crystal, space group, functional, density [g/cm3]
BeMgSe, #62, ML-r²SCAN, 3.57